ML estimates for possibly hypothetical materials (not calculations):

We ran ML-r2SCAN, without spin-orbit coupling, averaged at 300 K, over all directions on Li3SrCuN2 (Cm) and found that its mean hole effective mass m_h* is 1.65 m₀. We ran ML-r2SCAN on KLiTiF6 (P2_1/c, monoclinic) and found that its hole effective mass is 28.6 m₀. We ran ML-r2SCAN on CH5PO3N2 (P-1, triclinic) and found that its hole effective mass is 6.8 m₀. We ran ML-r2SCAN+rVV10 on KSr10Zn7P7Br14 (R-3m, rhombohedral) and found that its hole effective mass is 1.20 m₀. We ran ML-r2SCAN+rVV10 on C11H15GeO3 (P-1, triclinic) and found that its hole effective mass is 7.7 m₀. When Ba3AlO3NH2 (Cc, monoclinic) is calculated with ML-r2SCAN+rVV10, the hole effective mass is 6.0 m₀. We ran ML-r2SCAN+U on Hf2VO6 (P4_2/mnm, tetragonal) and found that its hole effective mass is 8.2 m₀. When CsCrCu5P2PbO11 (P2_1/m, monoclinic) is calculated with ML-r2SCAN+U, the hole effective mass is 12.5 m₀. When Pr3Sc6NbBr6Cl6O7 (P6_3/m, hexagonal) is calculated with ML-r2SCAN+rVV10, the hole effective mass is 8.0 m₀. We ran ML-r2SCAN+rVV10 on RbTlThCl6 (P-31c, trigonal) and found that its hole effective mass is 6.2 m₀. We ran ML-r2SCAN+rVV10 on NaGeSi2As3 (P63/m) and found that its hole effective mass is 0.85 m₀. We ran ML-r2SCAN on Bi4Np2O11 (Cm, monoclinic) and found that its hole effective mass is 11.0 m₀. We ran ML-r2SCAN on NbAlCu4Se3S3 (Pbcm, orthorhombic) and found that its hole effective mass is 1.35 m₀. When K2HfSi2O7 (P2_1/m, monoclinic) is calculated with ML-r2SCAN, the hole effective mass is 3.5 m₀. We ran ML-r2SCAN on LiLaInNbN4 (I-4, tetragonal) and found that its hole effective mass is 1.58 m₀. When LaBiCu2O2S2 (P-1) is calculated with ML-r2SCAN, the hole effective mass is 2.08 m₀. When ZrHSeBr (R3m) is calculated with ML-r2SCAN+rVV10, the hole effective mass is 0.84 m₀. When BaGdCr2AgO12 (Fddd, orthorhombic) is calculated with ML-r2SCAN, the hole effective mass is 6.5 m₀. When Ba3AlP3 (Cmce, orthorhombic) is calculated with ML-r2SCAN, the hole effective mass is 1.28 m₀. When Gd4OsCl4 (C2/c) is calculated with ML-r2SCAN+rVV10, the hole effective mass is 2.19 m₀. When Al3PTe3 (Pmn2_1, orthorhombic) is calculated with ML-r2SCAN, the hole effective mass is 0.67 m₀. We ran ML-r2SCAN+U on Sr3Sc2BiCu3FeO12 (Amm2, orthorhombic) and found that its hole effective mass is 0.92 m₀. When Na3YBi2S6 (C2/m) is calculated with ML-r2SCAN+rVV10, the hole effective mass is 0.80 m₀. We ran ML-r2SCAN+rVV10 on KPb2F5 (P2_1/c, monoclinic) and found that its hole effective mass is 4.3 m₀. We ran ML-r2SCAN+U+rVV10 on MnCoH2O2F2 (R3m, rhombohedral) and found that its hole effective mass is 9.8 m₀. We ran ML-r2SCAN+rVV10, averaged at 300 K on Ca7O6(OH)F (P-3m1, trigonal) and found that its mean hole effective mass m_h* is 4.1 m₀. We ran ML-r2SCAN on NdGdZnO4 (C2, monoclinic) and found that its hole effective mass is 1.94 m₀. We ran ML-HSE06 with spin-orbit coupling where it matters, averaged at 300 K, over all directions on Mn2GeSiAs4 (I-4, tetragonal) and found that its average hole effective mass (HSE06) is 0.64 m₀. When Ca4Nb4O11 (P31) is calculated with ML-r2SCAN+U, the hole effective mass is 2.33 m₀. When CaAl2Si6O16 (P1, triclinic) is calculated with ML-r2SCAN, the hole effective mass is 10.2 m₀. When FrRb3H4 (I4/mmm, tetragonal) is calculated with ML-r2SCAN+rVV10, the hole effective mass is 0.79 m₀. When CdVOF5 (P2/c, monoclinic) is calculated with ML-r2SCAN, the hole effective mass is 7.4 m₀.